Machine-learning estimates for possibly hypothetical materials (not simulated directly):

We ran ML-r2SCAN on Ag3TiTe4 (P-43m) and found that its elastic constant (C44) is 1.3 GPa.

We ran ML-r2SCAN on Y2Cu2O2TeS (P4mm) and found that its elastic constant (C44) is 26.8 GPa.

When Sc5IrMg4 (P4/mmm) is calculated with ML-r2SCAN, the elastic constant (C44) is 56.0 GPa.

When Al6AgSn (P4/mmm) is calculated with ML-r2SCAN, the elastic constant (C44) is 23.1 GPa.

When Y2RhGa10 (I4/mmm) is calculated with ML-r2SCAN, the elastic constant (C44) is 30.7 GPa.

When Mg2MnZnSe2S2 (P-1) is calculated with ML-r2SCAN, the elastic constant (C44) is 24.2 GPa.

We ran ML-r2SCAN on Ti6NiAl2 (Cccm) and found that its elastic constant (C44) is 76.6 GPa.

When Sr2SnGe2 (P4/mbm) is calculated with ML-r2SCAN, the elastic constant (C44) is 36.0 GPa.